# Machine-learning estimates for real and hypothetical materials (not simulated directly)

ML-r2SCAN+rVV10 predicts that Hf-La-Zr-O glass (cation ratio Hf:La:Zr = 64:30:6) (remark: a learned potential made the glass) has an energy of formation ΔEf of -3.8 eV/atom.

ML-r2SCAN+rVV10 gives tantalum-germanium-antimony glass (42 at.% Ta, 27 at.% Ge and 31 at.% Sb) (remark: a learned potential made the glass) an energy of formation ΔEf of 0.0 eV/atom.

ML-r2SCAN+rVV10 predicts that germanium-antimony-tellurium-selenium glass (29 at.% Ge, 9 at.% Sb, 24 at.% Te and 38 at.% Se) (remark: a learned potential made the glass) has an energy of formation ΔEf of -0.1 eV/atom.

ML-r2SCAN+rVV10 predicts that Ti-Ta-Mg-O glass (cation ratio Ti:Ta:Mg = 59:35:6) (remark: a learned potential made the glass) has an energy of formation ΔEf of -3.2 eV/atom.

ML-r2SCAN+rVV10 gives silver-antimony-selenium glass (24 at.% Ag, 28 at.% Sb and 48 at.% Se) (remark: a learned potential made the glass) an energy of formation ΔEf of -0.1 eV/atom.

ML-r2SCAN+rVV10 predicts that La/Ge-doped Ta2O5 glass (15 cation % La and 6 cation % Ge) (remark: a learned potential made the glass) has an energy of formation ΔEf of -3.1 eV/atom.

ML-r2SCAN+rVV10 predicts that amorphous Sb80Ba11Zr9 oxide (remark: a learned potential made the glass) has an energy of formation ΔEf of -1.8 eV/atom.

ML-r2SCAN+rVV10 gives Si15.8Hf10.4Al9.7O57.6N6.4 glass (remark: a learned potential made the glass) an energy of formation ΔEf of -3.0 eV/atom.

ML-r2SCAN+rVV10 predicts that Al-Sr-Pb-O glass (cation ratio Al:Sr:Pb = 71:15:14) (remark: a learned potential made the glass) has an energy of formation ΔEf of -3.0 eV/atom.

ML-r2SCAN+rVV10 gives amorphous Zr53Cr27Ta20 oxide (remark: a learned potential made the glass) an energy of formation ΔEf of -3.1 eV/atom.

ML-r2SCAN gives iron-cobalt-niobium glass (47 at.% Fe, 39 at.% Co and 14 at.% Nb) (remark: a learned potential made the glass) an energy of formation ΔEf of 0.1 eV/atom.

ML-r2SCAN gives amorphous Co39Fe37Mo11Nb13 (remark: a learned potential made the glass) an energy of formation ΔEf of 0.1 eV/atom.

ML-r2SCAN+rVV10 predicts that amorphous In66B19Sb15 oxide (remark: a learned potential made the glass) has an energy of formation ΔEf of -1.9 eV/atom.

ML-r2SCAN gives iron-tantalum-silicon-boron glass (90 at.% Fe, 6 at.% Ta, 2 at.% Si and 2 at.% B) (remark: a learned potential made the glass) an energy of formation ΔEf of 0.1 eV/atom.

ML-r2SCAN+rVV10 gives (Ge0.52Si0.25Hf0.23)O2 glass (remark: a learned potential made the glass) an energy of formation ΔEf of -2.4 eV/atom.

ML-r2SCAN+rVV10 gives amorphous silicon strontium aluminum zirconium oxynitride (Sr/(Si+Sr+Al+Zr) = 0.29, Al/(Si+Sr+Al+Zr) = 0.2, Zr/(Si+Sr+Al+Zr) = 0.17, N/(N+O) = 0.44) (remark: a learned potential made the glass) an energy of formation ΔEf of -2.4 eV/atom.

ML-r2SCAN+rVV10 gives Ga-B-Ge-O glass (cation ratio Ga:B:Ge = 51:37:12) (remark: a learned potential made the glass) an energy of formation ΔEf of -2.1 eV/atom.

ML-r2SCAN+rVV10 gives Ta-Ge-Y-Al-O glass (cation ratio Ta:Ge:Y:Al = 54:24:14:8) (remark: a learned potential made the glass) an energy of formation ΔEf of -2.9 eV/atom.

ML-r2SCAN+rVV10 predicts that Zr-Hf-Pb-O glass (cation ratio Zr:Hf:Pb = 52:35:13) (remark: a learned potential made the glass) has an energy of formation ΔEf of -3.5 eV/atom.

ML-r2SCAN+rVV10 gives tin-germanium-silicon-antimony glass (23 at.% Sn, 35 at.% Ge, 16 at.% Si and 26 at.% Sb) (remark: a learned potential made the glass) an energy of formation ΔEf of 0.2 eV/atom.

ML-r2SCAN+rVV10 predicts that amorphous Si54Al37Nb9 oxide (remark: a learned potential made the glass) has an energy of formation ΔEf of -3.0 eV/atom.

ML-r2SCAN gives titanium-molybdenum-boron-phosphorus glass (69 at.% Ti, 16 at.% Mo, 3 at.% B and 12 at.% P) (remark: a learned potential made the glass) an energy of formation ΔEf of -0.3 eV/atom.

ML-r2SCAN+rVV10 gives IGTO glass (Sn:Ga:In = 35:34:31) (remark: a learned potential made the glass) an energy of formation ΔEf of -1.8 eV/atom.

ML-r2SCAN+rVV10 gives amorphous Ge40As20Se15S25 (remark: a learned potential made the glass) an energy of formation ΔEf of -0.1 eV/atom.

ML-r2SCAN+rVV10 gives niobium-silicon-antimony-tellurium glass (6 at.% Nb, 8 at.% Si, 19 at.% Sb and 67 at.% Te) (remark: a learned potential made the glass) an energy of formation ΔEf of 0.0 eV/atom.

ML-r2SCAN+rVV10 predicts that amorphous Si95N5 at 2.439 g/cm³ (remark: a learned potential made the glass) has an energy of formation ΔEf of 0.2 eV/atom.

ML-r2SCAN+rVV10 predicts that amorphous Ge17Si13Sb23Te47 (remark: a learned potential made the glass) has an energy of formation ΔEf of 0.1 eV/atom.

ML-r2SCAN+rVV10 predicts that Si33.1Nb6.8O14.4N45.7 glass (remark: a learned potential made the glass) has an energy of formation ΔEf of -1.5 eV/atom.

ML-r2SCAN+rVV10 predicts that Te-Ta-Pb-O glass (cation ratio Te:Ta:Pb = 43:35:22) (remark: a learned potential made the glass) has an energy of formation ΔEf of -1.9 eV/atom.

ML-r2SCAN+rVV10 predicts that Y-Zr-Hf-W-O glass (cation ratio Y:Zr:Hf:W = 48:33:14:5) (remark: a learned potential made the glass) has an energy of formation ΔEf of -3.7 eV/atom.

ML-r2SCAN gives amorphous Co70Si18Ta12 (remark: a learned potential made the glass) an energy of formation ΔEf of -0.1 eV/atom.

ML-r2SCAN+rVV10 gives B-Si-Sr-O glass (cation ratio B:Si:Sr = 49:47:4) (remark: a learned potential made the glass) an energy of formation ΔEf of -2.8 eV/atom.